Estimated by a model fitted to DFT

orthorhombic Si2N2O, Cu on Si's site next to F on O's site
functional: surrogate HSE06
remark: shallow levels aren't counted
transition level above valence band (-2/-4): 6.32 eV

m-HfO2, W on the Hf sublattice paired with Ta on the Hf sublattice at nearest-neighbour distance
functional: ML-HSE06
pair binding energy at total charge +2: -0.12 eV

wurtzite GaN, sulfur at a nitrogen site paired with a Mn_i interstitial
functional: ML-predicted HSE06
remark: shallow levels aren't counted
transition level above valence band (+3/+2): 0.86 eV

tetragonal SrTiO3, 1NN complex of substitutional S on the O site with the W_Ti substitutional defect
functional: ML-estimated HSE06
binding energy of the +4 complex: -0.14 eV

ZrO2 [P42/nmc], +2 state of the interstitial Zn atom, tetragonal
functional: surrogate r2SCAN
migration enthalpy: 1.71 eV

Y2O3 [Ia-3], migration of interstitial N, bixbyite, charge +1
functional: ML-estimated r2SCAN
kinetic barrier to long-range diffusion: 1.82 eV

h-BN [P63/mmc], 1NN complex of Mg occupying one B site with the K interstitial
functional: ML-predicted HSE06
binding energy for E_F pinned at the conduction band's bottom: 1.43 eV

β-Ga2O3, nearest-neighbor pair of a Na_i interstitial and As in place of one Ga atom
functional: ML-HSE06
binding energy for E_F pinned at the conduction band's bottom: 0.18 eV

rutile SnO2 [P42/mnm], Al on Sn's site next to Mg on Sn's site
functional: estimated HSE06
reaction energy gain for Al_Sn(0) + Mg_Sn(0) → Al_Sn–Mg_Sn(0): 1.01 eV

zinc-blende InP, Si on In's site next to interstitial Cu
functional: ML-predicted HSE06
pair binding energy (Si_In(+1) + Cu_i(+1) → Si_In–Cu_i(+2)): -0.26 eV

GaAs [F-43m], C migration by the interstitial mechanism, zinc-blende, charge -1
functional: ML-predicted r2SCAN
energy barrier for diffusion (excluding formation): 0.94 eV

rutile GeO2 [P42/mnm], nearest-neighbor pair of substitutional Ba on the Ge sublattice and As replacing an O atom
functional: ML-HSE06
binding energy of the pair in charge state +4: 4.84 eV

cubic diamond (C), interstitial Li atom immediately neighbouring the Ge_C substitutional defect
functional: estimated HSE06
binding energy for E_F pinned at the valence band's top: 0.27 eV

In2O3 [Ia-3], Re substituting In and migrating via a In vacancy in charge state -3, bixbyite
functional: ML-r2SCAN
migration energy: 2.87 eV

diamond cubic Si [Fd-3m], interstitial Si immediately neighbouring substitutional C on the Si site
functional: estimated HSE06
binding energy (positive if they attract) (C_Si(0) + Si_i(-1) → C_Si–Si_i(-1)): 1.48 eV

Ge, H(Ge) diffusing via V(Ge) in the +1 charge state, diamond-cubic
functional: ML-r2SCAN
kinetic barrier to long-range diffusion: 1.53 eV

4H-SiC, Sn on C's site next to interstitial N
functional: surrogate HSE06
binding energy associated with Sn_C(0) + N_i(-1) → Sn_C–N_i(-1): 0.06 eV

Hf0.5Zr0.5O2 in hafnia's polar orthorhombic form, with Hf and Zr in alternate (001) planes, V_Hf vacancy paired with an oxygen atom at an interstitial site
functional: ML-HSE06
remark: shallow levels aren't counted
-2/-4 transition level relative to the CBM (downward): 3.32 eV

zinc-blende GaP, complex of substitutional F on the P sublattice and O in place of one P atom
functional: ML-predicted HSE06
binding energy in the neutral charge state: 0.94 eV

ZnTe, interstitially diffusing Ru carrying total charge +1, zinc-blende
functional: ML-HSE06
hopping barrier for long-range diffusion: 0.87 eV

CdTe [F-43m], K_Cd-V_Cd pair in the -3 charge state, zinc-blende
functional: ML-r2SCAN
migration barrier: 1.53 eV

α-quartz SiO2, first-neighbour pair formed by Sn substituting for Si and substitutional Sr on the Si site
functional: surrogate HSE06
complex binding energy for total charge 0: 0.81 eV

cubic BAs [F-43m], Ga_B-V_As pair
functional: surrogate HSE06
reaction energy gain for Ga_B(0) + v_As(+1) → Ga_B–v_As(+1): 1.4 eV

zinc-blende ZnS [F-43m], nearest-neighbour pair of the N_i defect and Ag on the Zn sublattice
functional: surrogate HSE06
remark: shallow levels aren't counted
transition level above valence band (0/-1): 1.4 eV